Estimates, from a fitted model

Columns: ML-estimated bulk modulus B [GPa]; ML-estimated highest optical phonon frequency [meV]
Fm-3m Ni0.25Al0.75, 110 48.6
TaCr2SbO8, 190 107
NaLa3O6, 100 74.1
CeRu₃B, 200 65.2
Hf<sub>2</sub>P<sub>2</sub>O (P-3m1, trigonal), 140 64.4
BaMn<sub>2</sub>S<sub>4</sub>, 45 49.2
Si<sub>3</sub>PbO<sub>8</sub>, 74 141
Sc<sub>2</sub>Zr<sub>0.3</sub>F<sub>2</sub>, 90 54.8
CrSO<sub>4</sub>, 61 148
CaYbSi4O7, 100 126
Ni<sub>0.25</sub>Sr<sub>0.75</sub>O, 100 68.8
Tl<sub>3</sub>Ti<sub>2</sub>Br<sub>9</sub>, 17 34.9
YAl<sub>2</sub>C<sub>2</sub>, 140 81.9
NiSnMo, 150 31.4
MgFeNi₂Mo₃O₁₀, 160 96.3
MnAsO3, 80 104